1. RbB2Si4O12 [R3m]: ML-r²SCAN K0 63 GPa
2. ZnTiO3 [P21/c]: ML-r²SCAN K0 179 GPa
3. Tl₆Te₃S [C2/m]: ML-r2SCAN+rVV10 K0 21.5 GPa
4. La₈Al₃BW₄N₂₀ [R3m]: ML-r²SCAN K0 144 GPa
5. ZnSeO3 [P4/mmm]: ML-r2SCAN+rVV10 K0 85 GPa
6. K2Ta6Sb4S15 [R-3m]: ML-r²SCAN K0 35.3 GPa
7. CrNb₂BC₂ [Cmcm]: ML-r²SCAN K0 273 GPa
8. CuSc₃Y₄ [P4/mmm]: ML-r²SCAN K0 49.8 GPa
9. AlAc₃S₆ [P1̄]: ML-r2SCAN+rVV10 K0 57 GPa
10. AuPtTe₄ [P3̄m1]: ML-r2SCAN+rVV10 K0 56 GPa
11. Li₂Cr₂Co₄O₁₂H₃ [P1]: ML-r2SCAN+U K0 131 GPa
12. HfGe [Cmcm]: ML-r²SCAN K0 141 GPa
13. CsRbGaAlSe4 [C2]: ML-r2SCAN+rVV10 K0 20.2 GPa
14. SnTi₂O₅ [Pbca]: ML-r2SCAN+rVV10 K0 71 GPa
15. LaCu9Al4 [I4/mcm]: ML-r²SCAN K0 124 GPa
16. SnCa₂O₄ [Pmn2₁]: ML-r2SCAN+rVV10 K0 133 GPa
17. IrNiCa [Imma]: ML-r²SCAN K0 143 GPa
18. Y3BiO [Pm-3m]: ML-r2SCAN+rVV10 K0 86 GPa
19. NbIn₅LiO₉F₃ [P1]: ML-r2SCAN+rVV10 K0 138 GPa
20. Ba₂Ge₂AsP₃ [C2]: ML-r²SCAN K0 44.4 GPa
21. BaNb10GeO19 [P63]: ML-r²SCAN K0 158 GPa
22. RhCo₃Sb₄ [P2/m]: ML-r²SCAN K0 122 GPa
23. Ce₈NiSb₂₄Rh₇ [C222₁]: ML-r²SCAN K0 83 GPa
24. Ga₃Cr₂Hf₃B [P6₃/mcm]: ML-r²SCAN K0 127 GPa